Estimates, from a fitted model

Columns: ML-estimated thermal conductivity λ [W/(m K)]; ML-estimated Debye temperature [K]; ML-estimated bulk modulus K [GPa]; ML-estimated formation enthalpy [eV/at.]
Ga4Se3 | 1.58, 250, 40.5, -0.59
ScNiP | 6.8, 530, 152, -1.26
Ba<sub>2</sub>GeTe<sub>4</sub> | 0.70, 140, 23.5, -1.20
Ti0.92Nb0.08 | 12.4, 330, 105, -0.02
Cu<sub>3</sub>SiO<sub>5</sub> | 4.60, 430, 98, -1.58
RbAgSe | 0.88, 180, 28.1, -0.79
cubic Pd<sub>2</sub>C (Fm-3m, no. 225) | 26.7, 270, 174, 0.11
CsBa2H5 (I4/mcm) | 1.82, 190, 18.9, -0.52